Machine-learning estimates, not calculations

Within estimated r2SCAN+rVV10, the rhombohedral Bi(0001)/orthorhombic Cs2P3(001) interface (remark: this method failed a lab check: work of separation) is found to have an interfacial work of separation of 0.2 J m⁻².

Within estimated r2SCAN+rVV10, R-3m Ti5Al2C3(0001) on P-3m1 HfTe2(0001) is found to have an interfacial work of separation of 1.9 J m⁻².

Within estimated r2SCAN+rVV10, the cubic HoTl(110)/tetragonal SnO(001) interface (remark: this method failed a lab check: work of separation) is found to have an interfacial work of separation of 0.9 J m⁻².

the orthorhombic ZrGe2(010)/β-Co(111) interface was studied in estimated r2SCAN+rVV10, where its interfacial work of separation equals 3.7 J m⁻².

Fm-3m Ag(100) on I41/amd Mg2NF(100) was studied in estimated r2SCAN+rVV10 (remark: this method failed a lab check: work of separation), where its interfacial work of separation equals 1.1 J m⁻².

Within estimated r2SCAN+rVV10, Cmcm Y3Ge4(001) on P63mc GaN(0001)B (remark: this method failed a lab check: work of separation) is found to have an interfacial work of separation of 2.9 J m⁻².

the cubic FeCo(110)/chalcopyrite-type CuPN2(110) interface was studied in estimated r2SCAN+rVV10 (remark: this method failed a lab check: work of separation), where its interfacial work of separation equals 2.7 J m⁻².

the hexagonal YGa2(11-20)/hexagonal NbB2(0001) interface was studied in estimated r2SCAN+rVV10, where its interfacial work of separation equals 3.8 J m⁻².

Within estimated r2SCAN+rVV10, the hexagonal Ti2InN(0001)/monoclinic ZrTe3(001) interface is found to have an interfacial work of separation of 2.4 J m⁻².

the tetragonal Dy2O2Te(103)/hexagonal CaIn2P2(10-10) interface was studied in estimated r2SCAN+rVV10, where its interfacial work of separation equals 0.7 J m⁻².

the cubic Cu3Au(100)/tetragonal CaO2(001) interface was studied in estimated r2SCAN+rVV10 (remark: this method failed a lab check: work of separation), where its interfacial work of separation equals 3.5 J m⁻².

the orthorhombic VB(111)/tetragonal CoSn2(100) interface was studied in estimated r2SCAN+rVV10, where its interfacial work of separation equals 2 J m⁻².

Within estimated r2SCAN+rVV10, Li3PO4(110) covered by Os(0001) (remark: this method failed a lab check: a work of adhesion's change between two substrates) is found to have an interfacial work of separation of 0.8 J m⁻².

the cubic CeO2(111)/rhombohedral Ga2O3(0001) interface was studied in estimated r2SCAN+rVV10, where its interfacial work of separation equals 0.9 J m⁻².

Within estimated r2SCAN+rVV10, the orthorhombic ZrGeTe4(010)/cubic KCl(110) interface is found to have an interfacial work of separation of 0.2 J m⁻².

the cubic Cu3Au(111)/hexagonal LiPd(0001) interface was studied in estimated r2SCAN+rVV10, where its interfacial work of separation equals 3.1 J m⁻².

Within estimated r2SCAN+rVV10, the ε-Ni3N(11-21)/tetragonal CuAu(101) interface is found to have an interfacial work of separation of 3.1 J m⁻².

Within estimated r2SCAN+rVV10, the cubic Ir(100)/monoclinic NdSe2(100) interface (remark: this method failed a lab check: work of separation) is found to have an interfacial work of separation of 2.4 J m⁻².

Within estimated r2SCAN+rVV10, YB-ended YB2(11−21) covered by Al3Sc(111) (remark: this method has passed no lab check, and failed one on pairs that react) is found to have an interfacial work of separation of 2.5 J m⁻².

the FeB-type ZrGe(001)/WC-type ZrTe(10-11) interface was studied in estimated r2SCAN+rVV10, where its interfacial work of separation equals 2.2 J m⁻².

I4/mcm Zr2Ni(110) on Pm-3m TbHg(100) was studied in estimated r2SCAN+rVV10, where its interfacial work of separation equals 3.1 J m⁻².

Within estimated r2SCAN+rVV10, Pm-3m BaMoO3(100) on P63/mmc Mg(0001) is found to have an interfacial work of separation of 1.4 J m⁻².

Within estimated r2SCAN+rVV10, the monoclinic ZnV2O6(001)/orthorhombic ScAlN2(110) [wurtzite (10-10)] interface is found to have an interfacial work of separation of 2.1 J m⁻².

the MgCu2-type NdPt2(110)/cubic ZnS(110) interface was studied in estimated r2SCAN+rVV10 (remark: this method failed a lab check: work of separation), where its interfacial work of separation equals 1.6 J m⁻².